Compound & Space group & Method & Remark & Normalized volume derivative of the magnetic moment, (V/M)(dM/dV) \\
\hline
cubic Pr$_3$Ga$_2$Mo$_{10}$Ru$_6$ & Fd$\bar{3}$m, No. 227 & ML-r²SCAN & 4f moments left out & 6.17 \\
triclinic CaCs$_2$VO$_6$ & P1, No. 1 & ML-r2SCAN+U & - & 0.07 \\
tetragonal CaMnCoAs$_2$ & I$\bar{4}$m2, No. 119 & ML-r²SCAN & - & 0.68 \\
tetragonal ZrCo$_2$Rh & P4/mmm, No. 123 & ML-r²SCAN & - & 1.11 \\